# Approximate values from a learned model for possibly hypothetical materials (not calculations)

crystal & space group & system & functional & remark & result \\
\hline
ordered Hf$_{0.5}$Ti$_{0.5}$O$_{2}$ & I4$_{1}$/a & aluminum substituting for titanium & ML-r2SCAN with HSE06 band edges & further charges may be stable & (1−/0) level relative to the valence band maximum 0.90 eV \\
MgAu$_{2}$S$_{2}$ (magnesium gold sulfide) & Cmmm & - & ML-r2SCAN+rVV10 & - & predicted band gap E$_{g}$ 0.96 eV \\
crystalline Zr$_{3}$NbN$_{4}$ gate electrode on a-ZrO$_{2}$ & - & - & ML-DFT-r2SCAN & a learned potential made the glass; this method failed a lab check & effective gate work function φ$_{m}$,eff 3.48 eV \\
Cd$_{3}$TiO$_{5}$ (cadmium titanium oxide) & P4/nmm & vacancy on the titanium sublattice, in the growth that favours it most & ML-r2SCAN with HSE06 band edges & further charges may be stable & E$_{form}$ (E$_{F}$ at midgap) 5.31 eV \\
Ca4NiPt4Au & C2/m & - & ML-DFT-r2SCAN & - & bulk modulus B$_{0}$ 95 GPa \\
Tl$_{2}$Ti$_{4}$O$_{9}$ (thallium titanium oxide) & Cmmm & - & ML-DFT-r2SCAN & - & ε$_{s}$ 33.5 \\
CaIrWO6 & P21/c & - & ML-DFT-r2SCAN & - & hole effective mass m$_{h}$* 4.4 mₑ \\
tetragonal ZrO$_{2}$(101)/rhombohedral NaYS$_{2}$(10$\bar{1}$4) interface & - & - & ML-r2SCAN+rVV10 with HSE06 band edges & - & barrier height for holes going from ZrO$_{2}$ to NaYS$_{2}$ -2.02 eV \\
Ag$_{3}$Na$_{3}$Sb$_{2}$S$_{6}$ & P2$_{1}$3 & - & ML-r2SCAN+rVV10, without spin-orbit coupling, averaged at 300 K, over all directions & - & ⟨m$_{h}$*⟩ 3.7 mₑ \\
Hf3Ti2Si3 & P63/mcm & (11-22) surface & ML-DFT-r2SCAN & - & surface energy per unit area 2.25 J m⁻² \\
SrSn3F12 & P-1 & (1-10) surface & ML-r2SCAN+rVV10 & - & surface energy per unit area 0.31 J m⁻² \\
Al$_{0.75}$Ga$_{0.25}$Sb/Al$_{0.125}$Ga$_{0.875}$Sb heterojunction (substrate: InAs(001)) & - & - & ML-HSE06+SOC & this method failed a lab check & barrier height for electrons going from Al$_{0.75}$Ga$_{0.25}$Sb to Al$_{0.125}$Ga$_{0.875}$Sb -0.31 eV \\